Rough figures, taken from calculations and perturbed at random

Formula; Space group; System; Theory; Remark; Result
CdTe (cadmium(II) telluride); -; diffusion of the Al_Cd-Va_Cd complex, -1 charge state; approximate hybrid DFT (HSE06); -; 3D migration barrier 1.76 eV
HfO2 (hafnium dioxide); Pca21; La diffusing interstitially, polar orthorhombic, +3 charge state; approximate hybrid DFT (HSE06); "In r2SCAN a form with the displaced host atom further from the guest, or the host further rearranged, lies up to 0.3 eV below the lowest compact form; The r2SCAN search in 96 sites also met a path whose top is at only about 2.9 eV"; migration energy along [0 0 1] 3.48 eV
SrTiO3 (strontium titanium oxide); I4/mcm; P diffusing interstitially, tetragonal, +5 charge state; approximate DFT (r2SCAN); -; 3D migration barrier 2.49 eV
GeO2 (germanium oxide); P3121; Mo diffusing interstitially, α-quartz, +2 charge state, unpaired electrons: 2; approximate DFT (r2SCAN); -; migration energy along [0 0 1] 0.99 eV
CaF2 (calcium difluoride); Fm-3m; vanadium diffusing interstitially, fluorite-type, +2 charge state, unpaired electrons: 3; approximate DFT (r2SCAN); r2SCAN's barrier changed by -0.35 eV from the smaller supercell to the larger, so it may not be converged in the cell's size; 3D migration barrier 2.58 eV
SiC (carborundum); P63mc; H diffusing interstitially, 4H, +1 charge state; approximate DFT (r2SCAN); -; Em in the (0 0 1) plane 0.28 eV
HfSiO4; I41/amd; Ge migration by the interstitial mechanism, zircon-type, charge 0; approximate DFT (r2SCAN); The lowest form's or the saddle's largest moves, in the smaller cell and then in HSE06, add up to over 0.8 Å, so HSE06's value is less sure; migration energy along [0 0 1] 0.34 eV
GaAs (gallium(III) arsenide); -; diffusion of the Sc_Ga-Va_Ga complex, -3 charge state; approximate hybrid DFT (HSE06); -; 3D migration barrier 1.65 eV
Si (elemental silicon); -; diffusion of the Ga_Si-Va_Si complex, -1 charge state, unpaired electrons: 2; approximate hybrid DFT (HSE06); -; 3D migration barrier 0.98 eV
Al2O3 (aluminium oxide); R-3c; Mo diffusing interstitially, corundum, +2 charge state, unpaired electrons: 2; approximate DFT (r2SCAN); 1 of the search's elastic bands or relaxations gave no result, which could hide a lower path; migration energy along [0 0 1] 3.23 eV
MgO (magnesia); -; Au diffusing interstitially, -1 charge state; approximate DFT (r2SCAN); -; 3D migration barrier 0.78 eV
Sc2O3; Ia-3; Ta migration by the interstitial mechanism, bixbyite, charge +2, unpaired electrons: 3; approximate hybrid DFT (HSE06); "If the spin changes on the way, to 1 unpaired electrons, the barrier in r2SCAN could be as low as 2.02 eV; If the spin changes on the way, to 1 unpaired electrons, the barrier in HSE06 could be as low as 2.12 eV"; 3D migration barrier 1.44 eV